Estimated by a model fitted to DFT

According to ML-r²SCAN+rVV10, a RhTe(10-10) [P63/mmc]/SrZrO3(010) [Pnma] stack (remark: this method failed a lab check: work of separation) has a work of separation of 0.5 J/m². According to ML-r²SCAN+rVV10, a Ta3AlC2(0001) [P63/mmc]/PtSe2(0001) [P-3m1] stack has a work of separation of 2.3 J/m². At the ML-r²SCAN+rVV10 level, a NbRh3(110) [Pm-3m]/ScPt(110) [Pm-3m] stack shows a work of separation of 4 J/m². At the ML-r²SCAN+rVV10 level, a MgH2(110) [P42/mnm]/YCuO2(11-22) [P63/mmc] stack shows a work of separation of 1.1 J/m². According to ML-r²SCAN+rVV10, a LaYO3(001) [Pnma]/ZnRh2O4(110) [Fd-3m] stack has a work of separation of 2.8 J/m². At the ML-r²SCAN+rVV10 level, a Cd(10-10) [P63/mmc]/NiAs(10-11) [P63/mmc] stack shows a work of separation of 1.7 J/m². According to ML-r²SCAN+rVV10, a SrTl(111) [Pm-3m]/RuP2(010) [Pnnm] stack (remark: this method failed a lab check: work of separation) has a work of separation of 1.8 J/m². At the ML-r²SCAN+rVV10 level, a BaMg2As2(0001) [P-3m1]/K2Se(111) [Fm-3m] stack shows a work of separation of 0.5 J/m². At the ML-r²SCAN+rVV10 level, a NaHF2(01-12) [R-3m]/HfO2(001) [Pbca] stack shows a work of separation of 1.4 J/m². At the ML-r²SCAN+rVV10 level, C2/m TaSb2(001) on F-43m ZnS(110) (remark: this method failed a lab check: work of separation) shows a work of separation of 1.6 J/m². According to ML-r²SCAN+rVV10, a BaGeF6(11-20) [R-3m]/KBr(100) [Fm-3m] stack has a work of separation of 0.3 J/m². At the ML-r²SCAN+rVV10 level, a TaIr3(111) [Pm-3m]/ThNi2(10-10) [P6/mmm] stack shows a work of separation of 4.4 J/m². At the ML-r²SCAN+rVV10 level, a Sr(10-10) [P63/mmc]/Al(111) [Fm-3m] stack shows a work of separation of 1.4 J/m². At the ML-r²SCAN+rVV10 level, an YB12(100) [Fm-3m]/Ni2Ge(100) [Pnma] stack shows a work of separation of 3.3 J/m². According to ML-r²SCAN+rVV10, a Ca(111)/WO2(100) stack (remark: this method has passed no lab check, and failed one on pairs that react) has a work of separation of 2.1 J/m². At the ML-r²SCAN+rVV10 level, P63/mmc Zn(0001) on Pnma PtSi(100) shows a work of separation of 2 J/m².